Estimates for ideal, clean interfaces

When tetragonal Nb5Se4(100)/tetragonal NbP(101) is calculated with ML-estimated r2SCAN+rVV10, the W_sep is 1.9 J/m^2.
We ran ML-estimated r2SCAN+rVV10 on P-3m1 TiSe2(0001) on I4/mmm Gd2BiO2(101) and found that its W_sep is 0.9 J/m^2.